Machine-learning estimates, not calculations

formula, space group, system, theory, remark, result
β-Si3N4, -, La in place of one Si atom next to Zn in place of one Si atom, ML-estimated HSE06, -, "energy lowering upon pairing, La_Si(0) + Zn_Si(0) → La_Si–Zn_Si(0) 1.24 eV"
MgO, Fm-3m, Te on the O sublattice with Ag on the Mg sublattice as its nearest neighbour, ML-estimated HSE06, -, binding energy (positive if they attract) (Ag_Mg(+1) + Te_O(+2) → Ag_Mg–Te_O(+3)) 1.32 eV
wurtzite ZnO, -, In in place of one Zn atom next to a Lu_Zn substitution, ML-estimated HSE06, -, binding energy (positive if they attract) (In_Zn(+1) + Lu_Zn(+1) → In_Zn–Lu_Zn(+2)) -0.46 eV
β-Ga2O3, -, interstitial C and the Hf_Ga substitutional defect side by side, estimated HSE06, -, binding energy of the complex formed via Hf_Ga(+1) + C_i(+1) → Hf_Ga–C_i(+2) -0.48 eV
4H-SiC, -, vanadium-on-carbon substitution complexed with a boron-on-silicon substitution, ML-HSE06, -, binding energy (positive if they attract) (B_Si(0) + vanadium_C(+1) → B_Si–vanadium_C(+1)) 2.36 eV
2H-WSe2, -, single Ta atom replacing W directly beside the Se_i defect, ML-estimated HSE06, shallow levels aren't counted, transition level below conduction band (0/-1) 1.21 eV
monoclinic HfO2, -, interstitial F atom immediately neighbouring Si substituting for O, surrogate HSE06, -, energy gain upon Si_O(+4) + F_i(-1) → Si_O–F_i(+3) 2.54 eV
zinc-blende BAs, -, single Se atom replacing As paired with O on the As sublattice at nearest-neighbour distance, estimated HSE06, shallow levels aren't counted, transition level for +1/0 relative to the VBM 0.66 eV
BN, F-43m, nearest-neighbour configuration of Sr substituting for B and one Mg atom in place of a host B atom, estimated HSE06, -, binding energy (positive if they attract) (Mg_B(-1) + Sr_B(-1) → Mg_B–Sr_B(-2)) -0.56 eV
Cu, Fm-3m, "Bi hopping via vacancies, fcc, on Cu's site, paired with a vacancy of Cu", ML-estimated r2SCAN, -, migration energy 0.91 eV
wurtzite GaN, -, In substituting for Ga paired with an extra Cr atom between lattice sites at nearest-neighbour distance, estimated HSE06, -, binding energy for all-neutral constituents 0.13 eV
zinc-blende GaAs, F-43m, Ga substituting for As in the first coordination shell of Hf on the Ga sublattice, ML-estimated HSE06, shallow levels aren't counted, ε(+1/0) above the valence band maximum 0.16 eV
monoclinic ZrO2, -, F_i defect in the first coordination shell of a single Ba atom replacing Zr, surrogate HSE06, -, binding energy (positive if they attract) (Ba_Zr(-2) + F_i(-1) → Ba_Zr–F_i(-3)) 0.47 eV
α-quartz SiO2, P3221, N_i defect with the Al_Si substitutional defect as its nearest neighbour, estimated HSE06, shallow levels aren't counted, transition level for -1/-2 relative to the VBM 5.25 eV
A-La2O3, -, Lu occupying one La site directly beside Y at a site normally held by La, ML-predicted HSE06, shallow levels aren't counted, 0/-1 level relative to the VBM 5.1 eV
α-Al2O3, -, nearest-neighbour pair of the Sn-on-Al substitution and a single Li atom replacing Al, ML-estimated HSE06, shallow levels aren't counted, thermodynamic 0/-1 level above the valence band 1.07 eV
ZnSe, F-43m, "S on Se moving with a neighbouring V_Se [0], zinc-blende", ML-estimated r2SCAN, -, kinetic barrier to long-range diffusion 2.23 eV
ZnS, -, "N on interstitial sites in charge state 0, zinc-blende", ML-r2SCAN, -, migration barrier 1.51 eV
SrTiO3, I4/mcm, "migration of interstitial Cl, tetragonal, charge +3", ML-predicted HSE06, -, rate-limiting migration barrier 1.65 eV
zinc-blende SiGe, F-43m, "interstitial Cu next to interstitial Cu, an ordered alloy", estimated HSE06, shallow levels aren't counted, location of ε(+2/0) above the valence band edge 0.51 eV
diamond, -, Cd substituting for C paired with a F interstitial, ML-HSE06, shallow levels aren't counted, transition level above valence band (0/-1) 1.62 eV
zinc-blende ZnTe, -, "extra, interstitial K atom beside a Fe interstitial", ML-predicted HSE06, -, binding energy with the Fermi level at mid-gap 0.17 eV
wurtzite BeO, P63mc, F substituting for O paired with a Sc atom occupying a Be site, ML-estimated HSE06, shallow levels aren't counted, "0/-2 level, VBM-referenced 7.8 eV"
AlAs, F-43m, "migration of interstitial tantalum, zinc-blende, charge +2", estimated r2SCAN, -, migration energy 1.91 eV
anatase TiO2, -, Sn_Ti substitution next to a Ti interstitial, surrogate HSE06, -, binding energy (positive if they attract) (between neutral defects) 0.09 eV
bixbyite In2O3, -, Be interstitial paired with interstitial H, estimated HSE06, -, binding energy in the neutral charge state -0.23 eV
rhombohedral LiTaO3, -, interstitial Sb atom carrying total charge +1, ML-predicted HSE06, -, migration barrier 1.12 eV
bulk 2H-MoS2, -, Te on S's site next to a vacancy of Mo, ML-estimated HSE06, -, fixed-charge binding energy (q = 0) 1.31 eV
zinc-blende CdTe, F-43m, As_Cd-Ni_i complex, ML-HSE06, shallow levels aren't counted, +1/0 ionization level above the VBM 1.09 eV
Cu2O, Pn-3m, N_O-C_i pair, ML-HSE06, -, reaction energy gain for N_O(0) + C_i(+1) → N_O–C_i(+1) 2.56 eV
diamond cubic Si, -, interstitial Co and the As-on-Si substitution on neighbouring sites, estimated HSE06, shallow levels aren't counted, energy of the +2/+1 transition above the valence band top 0.66 eV
rhombohedral LaAlO3, -, Fe_La-Mg_Al complex, ML-HSE06, -, fixed-charge binding energy (q = -2) 0.1 eV